Surrogate-model predictions

Q: What does estimated r2SCAN+rVV10 give for P4/nmm BiOI(001) on Cmcm Ta3N5(001)?
A: The separation work is 0.39 J m⁻².

Task: estimate the estimated r2SCAN+rVV10 result for Ibam Ba2ZnSb2(010) on P-421m BaS3(001).
Answer: separation work 0.54 J m⁻²